Machine-learning estimates for known or invented materials (not calculations):

We ran ML-r²SCAN on Nb4AlTe2C2Se in R-3m and found that its magnetic moment per atom is 0.000 μB/atom.
We ran ML-HSE on AgCr2O6 in P-1 and found that its normal-incidence reflectance below the band gap is 0.139.